Properties predicted by machine learning for real and hypothetical materials (not simulated directly)

Ta4Al3Se3S9Br11 in P-1
functional: ML-r²SCAN+rVV10
hole effective mass m$_h$*: 6 m_0